The numbers that follow are not calculations or measurements: all are machine-learned estimates of what the specified method would give. Some random noise has been added.

For the interfacial dopant segregation energy of bismuth occupying one Si site at the interface between MoN (rock salt) and Si (100) (remark: an idealized interface), estimated r2SCAN yields -0.49 eV.
The value we adopt for the estimated r2SCAN best-site segregation energy (interface minus semiconductor interior) of an interface between Ni$_{2}$Ge (Co2Si type) and Ge (110) containing arsenic on the Ge sublattice (remark: an idealized interface) is -0.63 eV.
Going by estimated r2SCAN, the bulk-to-interface segregation energy for PtGe$_{2}$ (CaCl2 type) on Ge (100) with substitutional carbon at the interface (remark: an idealized interface) should be -0.27 eV.
Going by estimated r2SCAN, the segregation energy (best interface site versus semiconductor bulk, negative values favour pile-up) for an interstitial nickel atom at the Si (111) face beneath a layer of Li (bcc) (remark: an idealized interface) should be -1.1 eV.
Result for an interface between W and Si (110) containing a single ruthenium interstitial (remark: an idealized interface), estimated r2SCAN level, interfacial dopant segregation energy: -1.9 eV.
For the Zr$_{3}$Si$_{2}$/Ge (110) interface with a substitutional silicon atom (remark: an idealized interface), estimated r2SCAN gives the best-site segregation energy as -0.5 eV.
Modelling the In_Ge substitutional defect at the interface of IrSn (relaxed from COD 1522618) on Ge (100) (remark: an idealized interface) with estimated r2SCAN, one finds that the segregation energy per atom (most stable interface position minus a position inside the semiconductor) is about -1.3 eV.
Next is cobalt at an interstitial site at the Gd$_{5}$Si$_{3}$/Si (111) interface (remark: an idealized interface), where estimated r2SCAN puts the interface segregation energy (lowest-energy interface site minus semiconductor bulk site) at -1.96 eV.
For interstitial palladium at the Al (fcc)/SiGe (110) interface (remark: an idealized interface), we find the estimated r2SCAN interface segregation energy (lowest-energy interface site minus semiconductor bulk site) to be about -2.2 eV.
With estimated r2SCAN, the bulk-to-interface transfer energy (dopant energy at the best interface site minus that in the semiconductor) for the Co_i defect at the K/Si (111) interface (remark: an idealized interface) is about -1.4 eV.
